Approximate values from a learned model (not first-principles results):

Compound	Functional	Remark	n-SBH [eV]
monolayer antimonene contacted by AuIn2(111)	ML-r²SCAN+rVV10 with HSE06 band edges	this method failed a lab check	0.73
monolayer BiOBr contacted by Cd(10-10)	ML-r²SCAN+rVV10 with HSE06 band edges	this method failed a lab check	-0.39